Crystal	Theory	Remark	p-type barrier height [eV]
ThGe(100) (Fm-3m) on a MgO(100) (Fm-3m) substrate	ML-r2SCAN+rVV10 with HSE06 band edges	this method failed a lab check	3.6
Fm-3m Ca(110) on P3121 Te(10-10)	ML-r2SCAN+rVV10 with HSE06 band edges	this method failed a lab check	0.2
NiSb$_2$(110) (Pnnm) on a La$_2$O$_2$Te(101) (I4/mmm) substrate	ML-r2SCAN+rVV10 with HSE06 band edges	this method failed a lab check	0.3
Fe$_2$B(101) (I4/mcm) on a La$_2$Hf$_2$O$_7$(110) (Fd-3m) substrate	ML-r2SCAN+rVV10 with HSE06 band edges	this method failed a lab check	3.7
NbPd$_3$(101) (I4/mmm) on a CaF$_2$(111) (Fm-3m) substrate	ML-r2SCAN+rVV10 with HSE06 band edges	this method failed a lab check	6.6
NiGe(101) (Pnma) on a BN(0001) (P6$_3$/mmc) substrate	ML-r2SCAN+rVV10 with HSE06 band edges	this method failed a lab check	2.5
Nb(110) (Im-3m) on an Ag$_2$SeO$_4$(001) (Fddd) substrate	ML-r2SCAN+rVV10 with HSE06 band edges	this method failed a lab check	1.9
MoO$_2$(101) (P4$_2$/mnm) on a LaCuOSe(101) (P4/nmm) substrate	ML-r2SCAN+rVV10 with HSE06 band edges	this method failed a lab check	1.1